Estimated by a model fitted to DFT

Within estimated r²SCAN+rVV10, the IrO2 (110) [P4_2/mnm]/MgRh2O4 (100) [Fd-3m] interface (remark: this method failed a lab check: work of separation) is found to have an interface separation energy of 3.49 J/m2.

the Hf (10-11) [P6_3/mmc]/MgPSe3 (0001) [R-3] interface was studied in estimated r²SCAN+rVV10 (remark: this method failed a lab check: work of separation), where its interface separation energy equals 3.34 J/m2.